Surrogate-model predictions

When the F$_{\mathrm{O}}$–S$_{\mathrm{O}}$ complex in ferroelectric orthorhombic hafnia is calculated with ML-predicted HSE06, the pair binding energy for F$_{\mathrm{O}}^{+1}$ + S$_{\mathrm{O}}^{+2}$ -> (F$_{\mathrm{O}}$–S$_{\mathrm{O}}$)$^{+3}$ (positive = bound) is -0.08 eV.